Every entry in this file is a machine-learned estimate of what the listed functional would return, not a calculated or measured result. Some random noise has been added.

For the segregation energy (best interface site versus semiconductor bulk, negative values favour pile-up) of Zn on a host lattice site at the interface between Ru$_2$Si and SiGe(100) (remark: an idealized interface), surrogate DFT-r2SCAN yields about -1.0 eV.
The surrogate DFT-HSE06 data give the E_b for neutral defects (energy cost of separating the pair) for a Co interstitial adjacent to a Ni interstitial (Co_{i}–Ni_{i}) in tetragonal GeO2 as 0.18 eV.
For NiAl(110) on TiB(101) with 14.4 atoms of C per square nanometre between them (remark: not checked against measurements), the interfacial work of separation (both surfaces relaxed, impurity retained by the one that binds it more strongly) expected from surrogate DFT-r2SCAN is about 2.2 J m-2.
Estimated work of separation (relaxed, with the impurity staying on whichever surface gives the lower energy) for Ag(001)/MoB$_2$(10$\bar{1}$4) with 11.4 atoms/nm² of O between film and substrate (remark: not checked against measurements) (surrogate DFT-r2SCAN): about 0.4 J m-2.
With the surrogate DFT-r2SCAN functional, the solute segregation energy (energy with the dopant at its preferred interface site less that with it in the semiconductor) for Zn on a host lattice site sitting between the ZrGe$_2$ film and the SiGe(110) surface (remark: an idealized interface) works out to about -1.1 eV.
The relaxed work of separation (cost per unit area of detaching the film, with the impurity on the more favourable face) that surrogate r2SCAN+rVV10 assigns to Cd(0001) in contact with baddeleyite-structured HfO$_2$(001) across an interface containing an amount of H equivalent to 0.45 ML (remark: this method failed a lab check: a work of adhesion's change between two substrates) is 0.4 J m-2.
Turning to the In(101)/Si$_2$N$_2$O(010) interface after the addition of C at a dose of 1.2e15 cm^-2 (remark: this method failed its lab check), the surrogate r2SCAN+rVV10 work of separation after relaxation amounts to 1.23 J m-2.
The segregation energy per atom (most stable interface position minus a position inside the semiconductor) obtained with surrogate DFT-r2SCAN for the La/Si(111) heterointerface hosting one Mg atom in place of a host Si atom (remark: an idealized interface) is -1.9 eV.
Entry for the Cu(001)/Sr-terminated SrMoO$_3$(001) stack with an amount of P equivalent to 0.62 ML between the layers (remark: not checked against measurements): surrogate DFT-r2SCAN relaxed work of separation = about 1.1 J m-2.
For the binding energy (positive if they attract) (between neutral defects) of Cu on Ge's site next to interstitial Sc in zinc-blende SiGe (F-43m, an ordered alloy), surrogate DFT-HSE06 yields 2.2 eV.
The surrogate DFT-HSE06 value of the binding energy (positive if they attract) (between neutral defects) for the Te–Ti complex (Te_O–Ti_i) in cubic Y2O3 (Ia-3, cubic) is 0.4 eV.
Checked the surrogate DFT-r2SCAN interface segregation energy (lowest-energy interface site minus semiconductor bulk site) for a single B interstitial in the interfacial region of NiSi/SiGe(110) (remark: an idealized interface) and got about -3.0 eV.
Property: relaxed work of separation (cost per unit area of detaching the film, with the impurity on the more favourable face); system: Sn(100) on HfSi(210) with N impurities at 4.7e14 cm⁻² between them (remark: not checked against measurements); surrogate DFT-r2SCAN value: 1.0 J m-2.
Surrogate DFT-r2SCAN | the Cr(110)/NaCl(001) interface with Mn at a coverage of 0.38 ML (remark: not checked against measurements) | separation energy per unit area (after relaxation, impurity kept on the side that minimizes the energy) | 0.6 J m-2
Here the segregation energy (minimum dopant energy over interface sites minus its energy within the semiconductor) for the Ti$_3$Pt$_5$ (relaxed from COD 1522192)/Si(111) heterointerface hosting interstitial H (remark: an idealized interface) is given by surrogate DFT-r2SCAN as -0.9 eV.
